These calculated values have been blurred a little, so none is exact

polar orthorhombic HfO2, Si on the Hf site next to an O vacancy by approximate HSE06 → neutral binding energy 0.75 eV
MgO in Fm-3m, N occupying one O site and the B-on-Mg substitution side by side by approximate HSE06 → neutral complex dissociation energy 5.72 eV
HfZrO4 in Pc, nearest-neighbor pair of substitutional scandium on the hafnium sublattice and fluorine substituting for oxygen, an ordered alloy by approximate HSE06 → binding energy (attraction positive) for F_O(-1) + Sc_Hf(-1) → F_O–Sc_Hf(-2) 0.5 eV
α-quartz SiO2, Ga_Si-Ge_Si pair by approximate HSE06 → complex binding energy for total charge +1 0.13 eV